Calculated results with some random noise added

Within approximate HSE06, Ta occupying one Hf site immediately neighbouring one H atom in an interstitial position in HfZrO4 (space group Pc) (an ordered alloy) is found to have a binding energy associated with Ta_Hf(-1) + H_i(-1) → Ta_Hf–H_i(-2) of 0.17 eV.

Within approximate HSE06, the first-neighbour pair formed by a vacant C site and one Mg atom in place of a host C atom in diamond (remark: Mg_C–v_C(-3) may not be converged) is found to have a defect-pair binding energy for Mg_C(-2) + v_C(-1) → Mg_C–v_C(-3) of 6.86 eV.

The N_O-Si_Hf complex in monoclinic HfO2 was studied in approximate HSE06 (remark: N_O–Si_Hf(+4) has rearranged away from the named sites), where its binding energy of the +4 complex equals 2.96 eV.

Co in interstitial configuration carrying total charge +3 in In2O3 (bixbyite) was studied in approximate HSE06 (remark: At the highest saddle the closed shell isn't the lowest electronic state; If the spin changes on the way, to 2 unpaired electrons, the barrier in r2SCAN in the smaller cell could be as low as 1.27 eV; If the spin changes on the way, to 4 unpaired electrons, the barrier in r2SCAN could be as low as 1.04 eV; If the spin changes on the way, to 4 unpaired electrons, the barrier in HSE06 could be as low as 0.83 eV), where its migration enthalpy (in all three dimensions) equals 1.53 eV.

B on the Mg site next to a vacant O site in rock-salt MgO was studied in approximate HSE06 (remark: B_Mg–v_O can rearrange into a lower defect), where its complex binding energy, B_Mg(+1) + v_O(0) → B_Mg–v_O(+1) equals 0.25 eV.

Within approximate HSE06, a nearest-neighbor pair of a magnesium atom occupying a silicon site and carbon in place of one silicon atom in 4H-SiC is found to have a E(+1/0) − E_VBM of 0.05 eV.

Within approximate HSE06, Zn occupying one Ga site with a vacancy left by a missing Ga atom as its nearest neighbour in wurtzite GaN (remark: Zn_Ga–v_Ga can rearrange into a lower defect) is found to have a charge-conserving binding energy for Zn_Ga(-1) + v_Ga(0) → Zn_Ga–v_Ga(-1) of -0.25 eV.

N on the O sublattice as a nearest neighbour of a single La atom replacing Zr in monoclinic ZrO2 (space group P21/c) was studied in approximate HSE06, where its transition level above valence band (0/-2) equals 2.68 eV.

Within approximate HSE06, He(i) with charge 0 in ZnO (space group P63mc) (wurtzite) is found to have a diffusion barrier (along [0 0 1]) of 1.23 eV.

Within approximate HSE06, a complex of C at a Si site and a Sn atom occupying a Si site in α-quartz SiO2 (space group P3221) is found to have a binding energy for C_Si(0) + Sn_Si(0) → C_Si–Sn_Si(0) of 0.92 eV.

Within approximate HSE06, N on As's site next to Sn on Ga's site in zinc-blende GaAs is found to have a binding energy associated with N_As(0) + Sn_Ga(+1) → N_As–Sn_Ga(+1) of -0.34 eV.

Within approximate HSE06, substitutional Ge on the Ga sublattice beside Al in place of one Ga atom in monoclinic Ga2O3 is found to have a Fermi-level-dependent binding energy at mid-gap of 0.02 eV.

The C_Al substitutional defect and the Si_Al substitutional defect on neighbouring sites in alpha-Al2O3 was studied in approximate HSE06 (remark: C_Al–Si_Al(-2) has rearranged away from the named sites; the host may rearrange around C_Al–Si_Al(-2)), where its thermodynamic -1/-2 level above the valence band equals 5.91 eV.

The +1 state of the interstitial Ru atom in HfSiO4 (space group I41/amd) (zircon-type, unpaired electrons: 1) was studied in approximate HSE06 (remark: If the spin changes on the way, to 3 unpaired electrons, the barrier in r2SCAN could be as low as 1.05 eV; If the spin changes on the way, to 3 unpaired electrons, the barrier in HSE06 could be as low as 1.08 eV), where its migration barrier (along [0 0 1]) equals 1.36 eV.

Within approximate HSE06, the Al_Ge-As_Ge complex in rutile GeO2 (remark: at or just beyond a band edge in HSE06) is found to have a thermodynamic charge transition level (0/-2) from the valence band of 3.91 eV.

Within approximate HSE06, interstitial Al atoms, q = +1 in silicon is found to have a migration enthalpy (at least along [1 0 -1]) of 1.66 eV.

The V_Sb defect adjacent to Zn substituting for Ga in zinc-blende GaSb was studied in approximate HSE06 (remark: v_Sb can rearrange into a lower defect), where its binding energy (positive if they attract) (Zn_Ga(-1) + v_Sb(+1) + 2 h⁺ → Zn_Ga–v_Sb(+2)) equals 0.96 eV.

The nearest-neighbour pair of substitutional N on the O site and Hf at a site normally held by Al in rhombohedral LaAlO3 was studied in approximate HSE06, where its binding energy (attraction positive) for Hf_Al(+1) + N_O(+1) → Hf_Al–N_O(+2) equals 0.29 eV.

Within approximate HSE06, a V_Si vacancy in zinc-blende SiGe (space group F-43m) (an ordered alloy) is found to have a charge transition level (-1/-2) below the conduction band minimum of 0.28 eV.

Within approximate HSE06, O occupying one N site as a nearest neighbour of the C-on-B substitution in h-BN is found to have a CBM-referenced depth of ε(+1/0) of 2.91 eV.

A nearest-neighbor pair of the silicon vacancy and substitutional fluorine on the oxygen sublattice in sinoite (Si2N2O) was studied in approximate HSE06 (remark: the host may rearrange around v_Si(-2); v_Si can rearrange into a lower defect), where its complex binding energy for total charge -1 equals 3.99 eV.